monolayer ZrSe2 on Os(0001) | ML-r²SCAN+rVV10 | energy per unit area to separate the interface into unrelaxed slabs: 1.5 J/m2
1L WSi2N4 on a 1T-TaS2 electrode | ML-r²SCAN+rVV10 | energy per unit area to separate the interface into unrelaxed slabs: 0.3 J/m2
1L BiOI on an As(0001) electrode | ML-r²SCAN+rVV10 | energy per unit area to separate the interface into unrelaxed slabs: 0.2 J/m2
1L Bi2Te3 on a Sb(01-12) electrode | ML-r²SCAN+rVV10 | energy per unit area to separate the interface into unrelaxed slabs: 0.3 J/m2
1L SnSe2 on a Mg(0001) electrode | ML-r²SCAN+rVV10 | energy per unit area to separate the interface into unrelaxed slabs: 6.5 J/m2
monolayer SnS2 on TaSe2 | ML-r²SCAN+rVV10 | energy per unit area to separate the interface into unrelaxed slabs: 0.2 J/m2
1L ZrS3 on an Ir(110) electrode | ML-r²SCAN+rVV10 | energy per unit area to separate the interface into unrelaxed slabs: 3.4 J/m2
1L PtS2 on a Mg(10-10) electrode | ML-r²SCAN+rVV10 | energy per unit area to separate the interface into unrelaxed slabs: 1.7 J/m2
1L MoSi2N4 on a Td-WTe2 electrode | ML-r²SCAN+rVV10 | energy per unit area to separate the interface into unrelaxed slabs: 0.3 J/m2
monolayer GeSe on Ta(111) | ML-r²SCAN+rVV10 | energy per unit area to separate the interface into unrelaxed slabs: 5.7 J/m2
monolayer WSSe (S side down) on IrTe2 | ML-r²SCAN+rVV10 | energy per unit area to separate the interface into unrelaxed slabs: 0.3 J/m2
1L PdSe2 on a RuAl(110) electrode | ML-r²SCAN+rVV10 | energy per unit area to separate the interface into unrelaxed slabs: 3.6 J/m2
1L SnSe2 on a Rh(111) electrode | ML-r²SCAN+rVV10 | energy per unit area to separate the interface into unrelaxed slabs: 3.3 J/m2
1L MoSSe (S side down) on an As(0001) electrode | ML-r²SCAN+rVV10 | energy per unit area to separate the interface into unrelaxed slabs: 0.3 J/m2
1L GaSe on a Ca2N electrode | ML-r²SCAN+rVV10 | energy per unit area to separate the interface into unrelaxed slabs: 1.5 J/m2
monolayer BiOI on TiTe2 | ML-r²SCAN+rVV10 | energy per unit area to separate the interface into unrelaxed slabs: 0.2 J/m2